# ML estimates for real and hypothetical materials (not simulated directly)

We ran ML-r²SCAN with HSE06 band edges on the AlN (0001)/VPt interface (remark: this method failed a lab check) and found that its n-type Schottky barrier height is 3.23 eV.
When NbCrN on GaN(0001) is calculated with ML-r²SCAN with HSE06 band edges (remark: this method failed a lab check), the n-type Schottky barrier height is 0.71 eV.
We ran ML-r²SCAN with HSE06 band edges on the BAs (001)/Y₅Si₃ interface (remark: this method failed a lab check) and found that its n-type Schottky barrier height is 1.03 eV.
We ran ML-r²SCAN with HSE06 band edges on the GaN (0001)/ScGa₂ interface (remark: this method failed a lab check) and found that its n-type Schottky barrier height is 0.72 eV.
When the β-Ga₂O₃ (010)/Pt₅Ga₃ interface is calculated with ML-r²SCAN with HSE06 band edges (remark: this method failed a lab check), the n-type Schottky barrier height is 0.85 eV.
When Ti2Pd on AlGaN2(000-1) is calculated with ML-r²SCAN with HSE06 band edges (remark: this method failed a lab check), the n-type Schottky barrier height is 1.25 eV.
We ran ML-r²SCAN with HSE06 band edges on the In₂AsP (001)/GdSi interface (remark: this method failed a lab check; 4f levels left out) and found that its n-type Schottky barrier height is -0.24 eV.
We ran ML-r²SCAN with HSE06 band edges on the AlGaSb₂ (110)/Pd₂B interface (remark: this method failed a lab check) and found that its n-type Schottky barrier height is 0.44 eV.